{"formula": "sodium strontium oxide Na10Sr4O9", "sg": "P-1", "xc": "ML-r2SCAN shifted to the HSE06 gap", "direct optical absorption coefficient α at λ = 589 nm [per μm]": 0.0}
{"formula": "francium thallium bromide Fr2TlBr5", "sg": "Pnma", "xc": "ML-r2SCAN+rVV10 shifted to the HSE06 gap", "direct optical absorption coefficient α at λ = 589 nm [per μm]": 0.2}
{"formula": "gadolinium indium sulfide Gd3InS6", "sg": "Pnnm", "xc": "ML-r2SCAN shifted to the HSE06 gap", "direct optical absorption coefficient α at λ = 589 nm [per μm]": 0.4}
{"formula": "zinc scandium gallium oxide ZnScGaO4", "sg": "R3m", "xc": "ML-r2SCAN+rVV10 shifted to the HSE06 gap", "direct optical absorption coefficient α at λ = 589 nm [per μm]": 0.0}
{"formula": "C24H32Sn6NiO12", "sg": "P-1", "xc": "ML-r2SCAN+rVV10 shifted to the HSE06 gap", "direct optical absorption coefficient α at λ = 589 nm [per μm]": 0.0}
{"formula": "MnPdPO6", "sg": "C2/c", "xc": "ML-r2SCAN+U shifted to the HSE06 gap", "direct optical absorption coefficient α at λ = 589 nm [per μm]": 11.1}
{"formula": "potassium lithium cerium selenide K2Li2CeSe4", "sg": "C2/m", "xc": "ML-r2SCAN+rVV10 shifted to the HSE06 gap", "direct optical absorption coefficient α at λ = 589 nm [per μm]": 0.2}
{"formula": "RuC3O3Br2", "sg": "C2/m", "xc": "ML-r2SCAN+rVV10 shifted to the HSE06 gap", "direct optical absorption coefficient α at λ = 589 nm [per μm]": 0.0}
{"formula": "LiTlHAsO3", "sg": "P-1", "xc": "ML-r2SCAN shifted to the HSE06 gap+SOC", "direct optical absorption coefficient α at λ = 589 nm [per μm]": 0.0}
{"formula": "NaInSe2", "sg": "P42/m", "xc": "ML-r2SCAN+rVV10 shifted to the HSE06 gap", "direct optical absorption coefficient α at λ = 589 nm [per μm]": 0.0}
{"formula": "Mg3Ti2Ni3Pb3O15", "sg": "Imma", "xc": "ML-r2SCAN+U shifted to the HSE06 gap", "direct optical absorption coefficient α at λ = 589 nm [per μm]": 0.9}
{"formula": "Y2OBr3", "sg": "C2/m", "xc": "ML-r2SCAN+rVV10 shifted to the HSE06 gap", "direct optical absorption coefficient α at λ = 589 nm [per μm]": 9.2}
{"formula": "calcium indium arsenide Ca3In2As4", "sg": "C2/c", "xc": "ML-r2SCAN+rVV10 shifted to the HSE06 gap", "direct optical absorption coefficient α at λ = 589 nm [per μm]": 5.1}
{"formula": "BaAlIO6", "sg": "P312", "xc": "ML-r2SCAN shifted to the HSE06 gap", "direct optical absorption coefficient α at λ = 589 nm [per μm]": 0.0}
{"formula": "C8H10O8As2U", "sg": "P2_1/c", "xc": "ML-r2SCAN+rVV10 shifted to the HSE06 gap", "direct optical absorption coefficient α at λ = 589 nm [per μm]": 0.0}
{"formula": "KMnCoPdF8", "sg": "Imma", "xc": "ML-r2SCAN+U shifted to the HSE06 gap", "direct optical absorption coefficient α at λ = 589 nm [per μm]": 0.0}
{"formula": "silver vanadium oxide AgV3O8", "sg": "P2_1/m", "xc": "ML-r2SCAN shifted to the HSE06 gap", "direct optical absorption coefficient α at λ = 589 nm [per μm]": 0.6}
{"formula": "lead magnesium selenide Pb2MgSe3", "sg": "P2_1/m", "xc": "ML-r2SCAN+rVV10 shifted to the HSE06 gap", "direct optical absorption coefficient α at λ = 589 nm [per μm]": 4.3}
{"formula": "FeNbW2O8", "sg": "Aem2", "xc": "ML-r2SCAN+U shifted to the HSE06 gap", "direct optical absorption coefficient α at λ = 589 nm [per μm]": 11.8}
{"formula": "K3Cu2CoO6", "sg": "C2/m", "xc": "ML-r2SCAN shifted to the HSE06 gap", "direct optical absorption coefficient α at λ = 589 nm [per μm]": 0.0}
{"formula": "K4CrCl6", "sg": "P4/mnc", "xc": "ML-r2SCAN+U+rVV10 shifted to the HSE06 gap", "direct optical absorption coefficient α at λ = 589 nm [per μm]": 0.0}
{"formula": "potassium cerium molybdenum oxide KCeMo2O8", "sg": "P-3m1", "xc": "ML-r2SCAN+U shifted to the HSE06 gap", "direct optical absorption coefficient α at λ = 589 nm [per μm]": 0.0}
{"formula": "LiSi2YO6", "sg": "C2/c", "xc": "ML-r2SCAN shifted to the HSE06 gap", "direct optical absorption coefficient α at λ = 589 nm [per μm]": 0.0}
{"formula": "Zn5Te4Se", "sg": "I-4", "xc": "ML-r2SCAN shifted to the HSE06 gap", "direct optical absorption coefficient α at λ = 589 nm [per μm]": 0.2}
{"formula": "AgC4PN4F2", "sg": "Pbcm", "xc": "ML-r2SCAN shifted to the HSE06 gap", "direct optical absorption coefficient α at λ = 589 nm [per μm]": 0.0}
{"formula": "C30H12F6P2O2S4", "sg": "P-1", "xc": "ML-r2SCAN+rVV10 shifted to the HSE06 gap", "direct optical absorption coefficient α at λ = 589 nm [per μm]": 0.0}
{"formula": "CrBrCl4", "sg": "C2/c", "xc": "ML-r2SCAN+rVV10 shifted to the HSE06 gap", "direct optical absorption coefficient α at λ = 589 nm [per μm]": 8.7}
{"formula": "C12H12ZnO6", "sg": "C2221", "xc": "ML-r2SCAN+rVV10 shifted to the HSE06 gap", "direct optical absorption coefficient α at λ = 589 nm [per μm]": 0.0}
{"formula": "LaGaSe2", "sg": "P21/m", "xc": "ML-r2SCAN+rVV10 shifted to the HSE06 gap", "direct optical absorption coefficient α at λ = 589 nm [per μm]": 12.4}
{"formula": "KUO2(SeO3)Cl", "sg": "P2_1/c", "xc": "ML-r2SCAN shifted to the HSE06 gap", "direct optical absorption coefficient α at λ = 589 nm [per μm]": 0.0}
{"formula": "cesium rubidium silver bromide CsRb2AgBr4", "sg": "Cmcm", "xc": "ML-r2SCAN+rVV10 shifted to the HSE06 gap", "direct optical absorption coefficient α at λ = 589 nm [per μm]": 0.0}
{"formula": "rubidium calcium indium oxide RbCaInO3", "sg": "Cmcm", "xc": "ML-r2SCAN shifted to the HSE06 gap", "direct optical absorption coefficient α at λ = 589 nm [per μm]": 0.0}